Ca2NiCl6 (P42/mnm) / ML-r²SCAN+U / separation of the two highest valence bands in the VBM spin channel 0.003 eV
BaNiTi(PO$_4$)$_3$ (R3) / ML-r²SCAN+U / separation of the two highest valence bands in the VBM spin channel 0.000 eV
Fe(N$_2$H$_4$)(AsO$_4$) (Pccn) / ML-r²SCAN / separation of the two highest valence bands in the VBM spin channel 0.004 eV
Al$_3$CrTe$_6$ (Pnnm) / ML-r²SCAN / separation of the two highest valence bands in the VBM spin channel 0.007 eV